At the ML-r2SCAN+rVV10 level, Ca3SnTe4 in P4/mmm shows a modulus of hydrostatic compression of 44 GPa.

At the ML-r²SCAN level, BCu6S2 in P-62m shows a modulus of hydrostatic compression of 123 GPa.

According to ML-r2SCAN+rVV10, Br2I4NpRb2 in C2/m has a modulus of hydrostatic compression of 11 GPa.

At the ML-r²SCAN level, CuDy2GeO8Sn in P-1 shows a modulus of hydrostatic compression of 154 GPa.

According to ML-r²SCAN, F6HgSn in P-1 has a modulus of hydrostatic compression of 17 GPa.

At the ML-r²SCAN level, Cu5Ge2Mg in P4/mmm shows a modulus of hydrostatic compression of 112 GPa.

According to ML-r2SCAN+rVV10, Cu2GeMnSe3Te in Cm has a modulus of hydrostatic compression of 62 GPa.

According to ML-r²SCAN, MgPdPt4Sb in P4/mmm has a modulus of hydrostatic compression of 178 GPa.

According to ML-r²SCAN, Mg2Pt3Sr in P6/mmm has a modulus of hydrostatic compression of 105 GPa.

According to ML-r²SCAN, Mg3Y4 in I4/mmm has a modulus of hydrostatic compression of 41 GPa.

At the ML-r²SCAN level, AlCuIn in P1 shows a modulus of hydrostatic compression of 79 GPa.

At the ML-r²SCAN level, Cr2SnTa in P4/mmm shows a modulus of hydrostatic compression of 143 GPa.